A fitted model's guesses for known or invented materials (not first-principles results)

[ML-r2SCAN+rVV10] monoclinic PuRuO5 [No. 9]: ΔHf = -1.99 eV per atom
[ML-HSE] monoclinic NbK5O5(10-1) surface [No. 4], from the bulk band edges: ionization potential = 3.31 eV
[ML-r2SCAN0] cubic GdCa6NaPo3F28 [No. 198]: static dielectric constant ε0 = 9.5
[an ML model of the study of a defect (r2SCAN+rVV10, against HSE06's band edges)] tetragonal In2AsP [No. 115], antisite arsenic on the phosphorus sublattice (As_P) (remark: further charges may be stable): defect formation energy at mid-gap under the most favorable growth conditions = -0.04 eV
[ML-r2SCAN+U] triclinic CoLa2CaO6 [No. 2]: predicted band gap Eg = 1.76 eV
[ML-r²SCAN] Ca2Pd6Sn [R-3m]: plasma energy ħω_p = 3.73 eV
[an ML model of a dielectric-dependent hybrid + spin-orbit coupling] junction between β-Lu0.5Y0.25Ga1.25O3 and β-Al0.25In0.25Ga1.5O3, strained to β-Al0.75In0.5Ga0.75O3 (001) (remark: this method failed a lab check): valence-band offset (first layer minus the second layer) = 0.12 eV
[ML-r2SCAN+rVV10] monolayer h-BN supported on Tl(10-10): rigid work of separation = 0.26 J m-2
[ML-r2SCAN with hybrid band edges] amorphous Zr0.8Ta0.2O2.1 on InAs (remark: a learned potential made the glass; this method failed a lab check): conduction-band offset ΔEc (insulator relative to the semiconductor) = 2.81 eV
[ML-r2SCAN+rVV10] I41/a CaMoO4(101) on Fd-3m MgAl2O4(100), fit 2 (remark: this method failed a lab check): work of separation W_sep = 1.59 J m-2
[ML-r²SCAN] amorphous Si66Ta34 oxynitride with 39% N (remark: a learned potential made the glass): ε(0) = 9.9
[ML-r2SCAN with HSE06 band edges] cubic BiCoZr [No. 216], oxygen at the bismuth position (O_Bi), in the growth environment that most promotes this defect (remark: further charges may be stable): defect formation energy at mid-gap = 5.85 eV